Estimates, from a fitted model

The room-temperature ML-estimated elastic constant C11 of Co5Ge3 comes to 366 GPa.
yeah MnCo2Pd has an ML-estimated elastic stiffness constant C11 of 200 GPa
The ML-estimated elastic constant C11 exhibited by Ho0.4La0.6 is 53 GPa.